Estimated by a model fitted to DFT

Within ML-estimated r2SCAN+rVV10, fcc Cu (111) on a tetragonal TmOI (001) substrate (remark: this method failed a lab check: work of separation) is found to have an ideal work of separation of 0.53 J m-2.

Within ML-estimated r2SCAN+rVV10, trigonal CaMg$_2$As$_2$ (10-11) on a hexagonal BeO (10-10) substrate is found to have an ideal work of separation of 0.67 J m-2.

trigonal IrGe$_4$ (10-10) on an orthorhombic YGe (010) substrate was studied in ML-estimated r2SCAN+rVV10, where its ideal work of separation equals 2.11 J m-2.

fcc Cu (110) on an orthorhombic PtGe (001) substrate was studied in ML-estimated r2SCAN+rVV10, where its ideal work of separation equals 2.68 J m-2.

rhombohedral Y$_2$C (10-14) on a tetragonal ZnGeP$_2$ (110) substrate was studied in ML-estimated r2SCAN+rVV10 (remark: this method failed a lab check: work of separation), where its ideal work of separation equals 1.98 J m-2.

Within ML-estimated r2SCAN+rVV10, Fd-3m LiZn(100) on P63/mmc BaNiO3(11-20) (remark: this method failed a lab check: work of separation) is found to have an ideal work of separation of 2.14 J m-2.

Within ML-estimated r2SCAN+rVV10, Fd-3m MgCu2(111) on P-62m Pd2Si(0001) is found to have an ideal work of separation of 2.85 J m-2.

Within ML-estimated r2SCAN+rVV10, Pm-3m Pd3Sn(100) on Fm-3m Rb2Se(111) (remark: this method failed a lab check: work of separation) is found to have an ideal work of separation of 0.9 J m-2.

tetragonal TiAl (001) on a tetragonal CuAl$_2$ (110) substrate was studied in ML-estimated r2SCAN+rVV10, where its ideal work of separation equals 4.06 J m-2.

tetragonal Pt$_2$Si (100) on a cubic KMgF$_3$ (100) substrate was studied in ML-estimated r2SCAN+rVV10 (remark: this method failed a lab check: work of separation), where its ideal work of separation equals 0.52 J m-2.

Within ML-estimated r2SCAN+rVV10, R-3 MgTiO3(01-12) on Fm-3m HfO2(111) is found to have an ideal work of separation of 1.33 J m-2.

orthorhombic Pd$_7$Se$_4$ (010) on a cubic CuI (110) substrate was studied in ML-estimated r2SCAN+rVV10 (remark: this method failed a lab check: work of separation), where its ideal work of separation equals 0.85 J m-2.

MAX-phase Ti$_2$GaN (0001) on a tetragonal Fe$_2$B (001) substrate was studied in ML-estimated r2SCAN+rVV10, where its ideal work of separation equals 5.47 J m-2.

tetragonal Cu$_2$HgSiTe$_4$ (103) on a NaCl-type LiI (110) substrate was studied in ML-estimated r2SCAN+rVV10, where its ideal work of separation equals 0.27 J m-2.

Within ML-estimated r2SCAN+rVV10, cubic LaRu$_2$ (111) on an AlB2-type ThNi$_2$ (10-11) substrate is found to have an ideal work of separation of 2.75 J m-2.

Within ML-estimated r2SCAN+rVV10, tetragonal TiAl$_3$ (101) on a wurtzite-stannite Cu$_2$CdSiS$_4$ (010) substrate (remark: this method failed a lab check: work of separation) is found to have an ideal work of separation of 1.66 J m-2.